A fitted model's guesses (not calculations).

SmSc2In2MoIO13 [Cmmm, orthorhombic] | ML-HSE06 (remark: 4f levels left out) | estimated electronic band gap: 2.5 eV
Bi2ReO6 (bismuth rhenium oxide) [P-1, triclinic] | ML-HSE06 | estimated electronic band gap: 1.1 eV
Na2MgCd3Al2Te8 [P-4, tetragonal] | ML-HSE06 | estimated electronic band gap: 2.4 eV
Y2Co2Se5 (yttrium cobalt selenide) [Immm, orthorhombic] | ML-HSE06 | estimated electronic band gap: 1.2 eV
RbCu2VS4 (rubidium copper vanadium sulfide) [P-42m, tetragonal] | ML-HSE06 | estimated electronic band gap: 2.1 eV
MgZn2CdTeSe3 [P3m1, trigonal] | ML-HSEsol | estimated electronic band gap: 1.5 eV
NaZn3TlTe5 [P213] | ML-HSE06 | estimated electronic band gap: 1.3 eV
CuMnAsO6 [P42nm, tetragonal] | ML-HSE06 | estimated electronic band gap: 1.3 eV
LiAsTe2 [Pc, monoclinic] | ML-HSE06 | estimated electronic band gap: 0.9 eV
Ca8AgP5 [P1] | ML-G0W0 with spin-orbit coupling | estimated electronic band gap: 1.6 eV
CoSb2O6 [P42/mnm, tetragonal] | ML-DD-r2SCANH with spin-orbit coupling | estimated electronic band gap: 2.6 eV
Sb3O(AsO4)3 [P21/m, monoclinic] | ML-HSE06 | estimated electronic band gap: 3.1 eV
LaGa6BiB8O24 [P1] | ML-G0W0 with spin-orbit coupling | estimated electronic band gap: 6.3 eV
Tl8Cr2CuNiO12 [P312, trigonal] | ML-HSE06 | estimated electronic band gap: 1.7 eV
NiInGaSe4 (nickel indium gallium selenide) [P-31m, trigonal] | ML-HSE06 | estimated electronic band gap: 1.2 eV
Nd3ScTe6 (neodymium scandium telluride) [Pnnm, orthorhombic] | ML-HSE06 (remark: 4f levels left out) | estimated electronic band gap: 0.5 eV
ScGa3Cu3F15 (scandium gallium copper fluoride) [Cm, monoclinic] | ML-HSE06 | estimated electronic band gap: 2.6 eV
CuZnPt2O6 (copper zinc platinum oxide) [Cmmm, orthorhombic] | ML-HSE06 | estimated electronic band gap: 2.3 eV
La5SbSe4 [I4/mmm] | ML-HSE06 | estimated electronic band gap: 0.0 eV
Ca3MgCdO5 (calcium magnesium cadmium oxide) [P3m1, trigonal] | ML-DD-r2SCANH with spin-orbit coupling | estimated electronic band gap: 4.6 eV
MgHfWO6 (magnesium hafnium tungsten oxide) [P42nm, tetragonal] | ML-HSE06 | estimated electronic band gap: 4.0 eV
Cs3Ce2ZrS6 [C2/m] | ML-HSE06 | estimated electronic band gap: 0.0 eV
LaBiSb6O12 [P2/c, monoclinic] | ML-HSE06 | estimated electronic band gap: 3.4 eV
AuGaGe2P4 [I-42m, tetragonal] | ML-HSE06 | estimated electronic band gap: 0.1 eV